Estimates, from a fitted model

For each compound: ML-estimated total thermal conductivity [W/(m K)]; ML-estimated incompressibility [GPa]
Fe2S5Sn: 3.65 49.4
tetragonal Br5LiPb2 (I4/mcm, No. 140): 0.381 19.7
SeTa: 11.0 84
Br3Er3Hf2O10Sr3: 1.92 82
K5O30Sb2Sm3W6: 1.59 82
V0.13Al0.87N: 13.2 195
hexagonal AgLa3S7Sn (P63, No. 173): 0.90 58
Ag2I3K: 0.187 13.1
DyKO8W2: 2.89 111
ClGd3GeS6: 1.00 61
NiS8Ta4: 3.38 89
Gd3Ga0.98Bi0.02O6: 2.93 144
Y3Nd5O12: 3.75 141
As4GaI11S2: 0.51 11.7
AsNiSc: 5.4 129
As2InK2: 1.26 22.9